Within ML-r2SCAN+rVV10, K4Ba3Bi7O21 (Amm2) is found to have a shear modulus G of 71 GPa. Mg(0001) on SrMoO4(112) (scheelite structure) was studied in ML-r2SCAN+rVV10 (remark: this method failed a lab check), where its work of separation (WoS) equals 0.77 J m-2. Within ML-DFT (r2SCAN), C13H18N2O (P21) (remark: without LO-TO splitting) is found to have a maximum zone-center phonon frequency (no LO-TO splitting) of 3260 1/cm. Within ML-r2SCAN with HSE06's shift, amorphous Sb38Ba26Se36 (remark: a learned potential made the glass; this method failed a lab check) is found to have an estimated Tauc gap of 1.29 eV. amorphous Pr0.9Sc0.1O1.5 on Ga2AsP was studied in ML-r2SCAN with hybrid band edges (remark: a learned potential made the glass; this method failed a lab check; 4f levels left out), where its CBM of Pr0.9Sc0.1O1.5 relative to Ga2AsP equals 1.39 eV. Within ML-HSE06, on the structure from PBE0, Sm2Ti2O7 (Fd-3m) is found to have an electronic contribution to the relative permittivity at the HSE06 level of 4.97. Within an ML model of a learned potential, amorphous Si65Al23Y12 oxynitride with 27% N is found to have a volumetric mass density of 2.99 g cm⁻³. Within ML-r2SCAN+rVV10 with HSE06 band edges, the Hf (0001)/single-layer BiOCl junction (remark: this method failed a lab check) is found to have an electron Schottky barrier of 0.33 eV.